Machine-learning estimates for possibly hypothetical materials (not calculations).

When Ga1 Ir2 Nb2 Sb1 in I4̄2d is calculated with ML-r²SCAN + spin-orbit coupling, the valence spin splitting is 0.04 meV.